Surrogate-model predictions (not first-principles results)

## La4Ga8Pt2Au3F3 (space group P-3m1)
ML-r²SCAN results
plasma frequency: 3.63 eV

## K2P7I11 (space group P1)
ML-r²SCAN+rVV10 results
mh: 2.82 mₑ

## AuPb2/cadmium selenide (000-1) contact
ML-r²SCAN results
interface energy: 0.26 J m-2

## bilayer HfS2
ML-r²SCAN+rVV10 results
remark: this method failed a lab check
separation work: 0.273 J m-2

## amorphous Al43Hf38La13Si6 oxide
ML-r²SCAN+rVV10 results
remark: a learned potential made the glass
Young's modulus: 128 GPa

## HgMgTe (Hg fraction 0.5)/Hg0.4375Cd0.5625S0.375Te0.625 heterojunction grown on GaSb(001)
ML-HSE06 + SOC results
remark: this method failed a lab check
CBM of Hg0.4375Cd0.5625S0.375Te0.625 relative to Hg0.5Mg0.5Te: -0.68 eV

## Gd4NiHf2O12 (space group P-1), neutral O vacancy, O-rich
ML-r²SCAN results
formation enthalpy: 1.87 eV

## melt-quenched amorphous 27.4Al2O3-34.4ZrO2-24.2TiO2-14SiO2 (mol%)
ML-r²SCAN+rVV10 results
remark: a learned potential made the glass
Young's modulus: 130 GPa